Surrogate-model predictions for possibly hypothetical materials

YGa2 (10-11)/CaF2 (111) by ML-r²SCAN+rVV10 with HSE06 band edges (remark: this method failed a lab check) -> electron barrier height 2.71 eV
amorphous SiO2/HfO2 gate stack with 3.6×10¹⁴ cations/cm² in its GdO_x dipole layer by ML-r²SCAN (remark: a learned potential made the glass; this method failed a lab check; the HfO2 is largely crystalline) -> ΔV_th -0.446 V
BTe7Mo7W3 (space group I-4, #82) by ML-r²SCAN -> formation energy per atom -0.10 eV/atom
Al3Sc (111) coating on Al2SiO5 (101) by ML-r²SCAN+rVV10 (remark: this method failed a lab check) -> separation work 0.88 J m-2